Surrogate-model predictions for real and hypothetical materials (not first-principles results).

With ML-HSE06, we obtain for NaYTe2 (sodium yttrium telluride) (R-3m) a predicted band gap of 1.8 eV. Calculations on BaCuGe2 (barium copper germanide) (Cmcm) with ML-r2SCAN yield a shear modulus of 36 GPa. With ML-HSE06, we obtain for K4NaLi3Be3HgCl16 (P3m1) a predicted band gap of 4.0 eV. Calculations on intermetallic Mg2NiAl (Fm-3m) with ML-r2SCAN yield a bulk modulus of 78 GPa.